Approximate values: calculated results with some random noise added.

For substitutional S on Si site 4 of plane 5, with 4 Si nearest neighbors, in sample 1 of an amorphous Ti$_{0.50}$Si$_{0.50}$ contact to Si, the energy of segregation from the bulk at the approximate r2SCAN (Ansatz, unrelaxed) level of theory is about 0.03 eV.
The approximate r2SCAN+rVV10 with HSE06 band edges conduction band discontinuity ΔE$_{c}$ (positive if higher in PbTiO$_{3}$) for P4mm PbTiO3(100) on P-4m2 AlInP2(100) [zincblende (110)] is -0.6 eV.
Approximate r2SCAN+rVV10 | P-3m1 MgAl2C2(10-11) on F-43m AlP(110) | interface separation energy | 0.7 J/m^2
The approximate HSE06 prediction for the binding energy for neutral pair from neutral constituents (positive if bound) of the (In$_\text{Si}$ + Al$_\text{Si}$) complex in Si is about 1.00 eV.
For the (V$_\text{Si}$ + P$_\text{C}$) complex in 4H-SiC (remark: P_C–v_Si(0) can rearrange into a lower defect; P_C–v_Si can rearrange into a lower defect; v_Si can rearrange into a lower defect), the binding energy for P$_\text{C}^{•}$ + V$_\text{Si}$′ -> (P$_\text{C}$–V$_\text{Si}$)$^{×}$ (positive if bound) expected from approximate r²SCAN is 2.43 eV.
For the binding energy for neutral pair from neutral constituents (positive if bound) of B on Mg's site next to B on Mg's site in MgO (Fm-3m), approximate HSE06 yields about 4.94 eV.
With exchange and correlation described by approximate HSE06, the binding energy for neutral pair from neutral constituents (positive if bound) for the (V$_\text{N}$ + Sn$_\text{Ga}$) complex in GaN is 1.4 eV.
Our approximate HSE06 estimate of the binding energy for C$_\text{O}^{••}$ + La$_\text{Zr}$′ -> (C$_\text{O}$–La$_\text{Zr}$)$^{•}$ (positive if bound) for the (La$_\text{Zr}$ + C$_\text{O}$) complex in ordered Hf$_{0.5}$Zr$_{0.5}$O$_{2}$ (Pc, an ordered alloy) is 0.69 eV.
The trap level E$_{t}$ − E$_{v}$ (3+/2+) for the (Ti$_\text{Mg}$ + Sc$_\text{Mg}$) complex in MgO, according to approximate r²SCAN, is about 2.1 eV.
The migration barrier for 3D percolation for Cl migration by the interstitial mechanism in GaAs (F-43m, zinc-blende, charge +1), according to approximate HSE06, is 1.1 eV.
